Machine-learning estimates, not calculations

[ML-estimated HSE06] 3C-SiC (F4̄3m), complex of Ge on the Si site and a C antisite on the Si site (GeSi–CSi): binding energy (positive if they attract) (between neutral defects) = 0.02 eV
[ML-predicted HSE06] monoclinic HfO₂ (P2₁/c), complex of an O interstitial and Y on the Hf site (Oᵢ–Y_Hf): binding energy (positive if they attract) (between neutral defects) = 1.08 eV
[ML-predicted HSE06] β-Si₃N₄, complex of interstitial O and Te on the N site (Oᵢ–Te_N): binding energy (positive if they attract) (between neutral defects) = 4.38 eV
[ML-estimated HSE06] wurtzite GaN, complex of La on the Ga site and As on the N site (LaGa–AsN) (remark: shallow levels aren't counted): transition level above valence band (+2/+1) = 0.47 eV
[ML-estimated r2SCAN] θ-Al₂O₃ (C2/m), Co hopping between interstitial positions, 3+ charge state: migration barrier = 1.39 eV
[ML-predicted HSE06] wurtzite AlN (P6₃mc), complex of Te on the N site and Sn on the Al site (TeN–SnAl) (remark: shallow levels aren't counted): transition level above valence band (0/-1) = 5.33 eV
[ML-r2SCAN] rhombohedral AlLaO₃ (R3̄c), As hopping between interstitial positions, 3+ charge state: migration barrier = 1.94 eV
[ML-predicted HSE06] wurtzite ZnO, complex of an O vacancy and As on the Zn site (VO–AsZn): binding energy (positive if they attract) (As_Zn(+3) + v_O(+2) → As_Zn–v_O(+5)) = -2.43 eV